formula  symmetry  case  theory  remark  trap level E_t − E_v (0/-) [eV]
Sr2Bi2O2Se3  C2/m  Li on Sr's site  ML-r²SCAN with HSE06 band edges  further charges may be stable  0.00
CdGa₄P₄S  R3m, #160  C-on-P substitution  ML-HSE06  further charges may be stable  0.05
HfNb₂O₇  P2₁/c, #14  O vacancy  ML-r²SCAN with HSE06 band edges  further charges may be stable  3.99
Ag₂B₆S₆Si  I-42m, #121  S on the Si site  ML-r²SCAN with HSE06 band edges  further charges may be stable  1.25
Cd₂HgS₂Se  Cmc2₁, #36  Li-on-Hg substitution  ML-r²SCAN+rVV10 with HSE06 band edges  further charges may be stable  0.07
LaInGeS4  P21  Ta on Ge's site  ML-r²SCAN+rVV10 with HSE06 band edges  further charges may be stable  1.62
Cu₇K₇P₁₆Se₄₂  P-1, #2  Mn-on-K substitution  ML-HSE06  further charges may be stable  1.75
ordered Mg₀.₂₅Cd₀.₇₅Se  P-43m, #215  Ni-on-Mg substitution  ML-r²SCAN+rVV10 with HSE06 band edges  further charges may be stable  1.99
Ni2HfO4  Fd-3m  O vacancy  ML-r²SCAN with HSE06 band edges  further charges may be stable  4.02
N₄Sr₃W  Pmn2₁, #31  Nb-on-W substitution  ML-DD-RSH-CAM  further charges may be stable  1.30
Al₂BMoO₆  Pnma, #62  Mo on the B site  ML-HSE06  further charges may be stable  3.70
double perovskite Ca₂MgO₆W  -  C-on-O substitution  ML-r²SCAN with HSE06 band edges  further charges may be stable  3.22